According to an ML model of a learned potential, amorphous As70Al18Ti12 oxide has a density ρ of 3.41 g cm⁻³.
At the ML model of a dielectric-dependent hybrid + SOC level, β-Ga$_{0.5}$Al$_{1.5}$O$_3$/β-Ga$_2$O$_3$, coherently strained to ($\bar{2}$01)-oriented β-Ga$_2$O$_3$ (remark: this method failed a lab check) shows a VBM of β-Al$_{1.5}$Ga$_{0.5}$O$_3$ relative to β-Ga$_2$O$_3$ of -0.35 eV.
According to ML-r²SCAN+rVV10, the tetragonal La$_2$O$_2$Te (101)/orthorhombic ScAlN$_2$ (010) [wurtzite (10-10)] interface, coincidence cell 2 (remark: this method failed a lab check) has an ideal work of separation (W$_{sep}$) of 1.29 J m-2.
At the ML-HSE06 level, Sc$_3$CuO$_6$ (#162) shows an estimated bandgap energy of 2.48 eV.
According to ML-r2SCAN, SnZrBa$_2$O$_6$ (#143) has a m$_h$* of 2.91 m_e.
According to ML-r²SCAN+rVV10 with HSE06 band edges, rhombohedral NaYS$_2$ (0001) on PuBr3-type DyCl$_3$ (001) (remark: 4f levels left out) has a VBM of NaYS$_2$ relative to DyCl$_3$ of 4.12 eV.
At the ML-r2SCAN level, SiO$_2$/HfO$_2$ (amorphous, oxide dipole layer with Lu/Ta = 50/50) (remark: a learned potential made the glass; this method failed a lab check; the HfO2 is largely crystalline) shows a V$_t$ shift of -0.075 V.
According to ML-DD-r²SCANH, Nd3MoO6(BO3) (P63) (remark: 4f levels left out) has an estimated bandgap energy of 5.23 eV.
At the ML-r2SCAN level, a neutral Ge vacancy in AlCuGe2Bi2S8 (P-1) (Ge-rich) shows a formation enthalpy of 1.54 eV.
At the ML-r2SCAN level, the Mo$_4$W$_4$Nb$_3$ (001) surface (#12) shows a work function of 3.99 eV.
At the ML-r2SCAN level, the (14-50) surface of WCoRu2 (R-3) shows a F adsorption energy (r2SCAN) of -1.29 eV.
According to ML-r²SCAN+rVV10 with HSE06 band edges, cubic CdF$_2$ (110) on tetragonal SnO$_2$ (100) has a VBM of CdF$_2$ relative to SnO$_2$ of -1.78 eV.
At the ML-r²SCAN+rVV10 with HSE06 band edges level, trigonal SnSe$_2$ (0001) on orthorhombic BaPdS$_2$ (110) shows a VBM of SnSe$_2$ relative to BaPdS$_2$ of -0.58 eV.
At the ML-r²SCAN+rVV10 level, Se$_{84}$Te$_{12}$P$_4$ glass (remark: a learned potential made the glass) shows an energy of formation from the elements of 0.10 eV per atom.
At the ML-HSE06 level, PbHgCl$_4$ (#166) shows an estimated bandgap energy of 3.60 eV.
According to ML-r²SCAN+rVV10, monolayer SnSe$_2$/Pd (100) has an ideal work of separation (unrelaxed) of 2.59 J m-2.
According to ML-r²SCAN+rVV10, RhSiSe (Pbca) has an electron effective mass m* of 0.70 m_e.
At the ML-r2SCAN level, amorphous W81Y15Fe4 (remark: a learned potential made the glass) shows an energy of formation from the elements of 0.47 eV per atom.
According to ML-r2SCAN, AuPd$_2$Ag$_3$Sr$_3$ (#189) has a bulk modulus K of 59 GPa.
According to ML-r²SCAN with HSE06 band edges, $\mathrm{F_{S}}$ in NdPS (#62) (growth conditions giving the lowest defect formation energy) (remark: further charges may be stable) has a ΔH$_f$ (E$_F$ = E$_{VBM}$ + E$_g$/2) of 0.46 eV.
At the ML-r2SCAN level, Ag$_3$As$_2$O$_6$ (#193) shows a rigidity modulus of 25.4 GPa.
At the ML-PBEsol level, Ti$_3$C$_2$Sb (#164) shows a bulk resistivity at room temperature of 22.0 micro-ohm cm.
According to ML-r²SCAN+rVV10 with HSE06 band edges, cubic Si (111) contacted by tetragonal Mo$_2$N (001) (remark: this method failed a lab check) has a Schottky barrier Φ$_n$ of 0.61 eV.
At the ML-HSE06 level, B$_8$SbAs$_7$ (#216) shows an electronic dielectric constant of 9.2.
At the ML-r²SCAN+rVV10 level, the cubic ScSe (100)/cubic YPd$_3$ (110) interface (remark: this method failed a lab check) shows an ideal work of separation (W$_{sep}$) of 2.36 J m-2.
According to an ML model of a learned potential, MgO/Al$_2$O$_3$-doped GeO$_2$ glass (4.1 mol% MgO and 2.6 mol% Al$_2$O$_3$) has a density ρ of 3.14 g cm⁻³.
At the ML-r2SCAN level, Sc and Cr on each other's sites in CrScS3 (Ibca) (charge: 0) shows a formation energy of a pair of neighbouring anti-site defects of 0.21 eV.
According to ML-r²SCAN with HSE06 band edges, Ca vacancy in HCa2YSi6Te15 (Imma) (remark: further charges may be stable) has a (0/-1) defect level above the top of the valence band of 0.43 eV.
According to ML-r²SCAN+rVV10, the SnCa$_2$SrS$_4$ (20$\bar{1}$) surface (#10) has a VBM depth below vacuum of 4.39 eV.
At the ML-r2SCAN level, $\mathrm{V_{N}}^{0}$ in AlScN$_2$ (#166) (N-rich conditions) shows a formation enthalpy of 4.15 eV.
At the ML-r²SCAN+rVV10 level, Sc$_2$O$_3$-WO$_3$-ZrO$_2$ glass (35.6 mol% WO$_3$ and 27.4 mol% ZrO$_2$, balance Sc$_2$O$_3$) (remark: a learned potential made the glass) shows an energy of formation from the elements of -3.25 eV per atom.
At the ML-r²SCAN with HSE06's shift level, Ta$_2$O$_5$-doped TiO$_2$ glass (8.7 mol% Ta$_2$O$_5$) (remark: a learned potential made the glass; this method failed a lab check) shows an estimated Tauc gap of 4.06 eV.